Task: estimate the ML-r2SCAN result for tetragonal Pr4Mn5Ge5Pd6 (space group P4mm, no. 99).
Answer: shear modulus 46 GPa